{"compound": "Li1 O4 P1 Y1", "space_group": "Pbcm", "method": "ML-r2SCAN+U", "predicted bandgap [eV]": 4.13}
{"compound": "Mg1 Mo1 Pb1 S6", "space_group": "P312", "method": "ML-r2SCAN+U", "predicted bandgap [eV]": 0.13}